| Crystal | Symmetry | Functional | Shear modulus [GPa] |
|---|---|---|---|
| LaRh₄W₃ | I4mm | ML-r²SCAN | 77 |